# A fitted model's guesses for possibly hypothetical materials (not first-principles results)

| Formula | Symmetry | System | Functional | Remark | Result |
|---|---|---|---|---|---|
| P6/mmm SrAg5(10-10) on I-43m Pd16S7(110) | - | - | ML-r²SCAN+rVV10 | this method failed a lab check | interfacial work of separation 2.53 J m⁻² |
| trigonal GaCoFe | P3̄m1 | (112̄0) slab | an ML model of the study of adsorption in HSE06+D4 (starting from r²SCAN's structures) | - | H adsorption energy (HSE06+D4) -0.76 eV |
| Pb2CuMo2F14 | P-1 | - | ML-r²SCAN+U | - | estimated band-gap energy 1.49 eV |
| monoclinic AlMg₂CaSrLiN₄ | C2/m | - | ML-DFT (r2SCAN) | - | formation energy from the elements -1.02 eV/atom |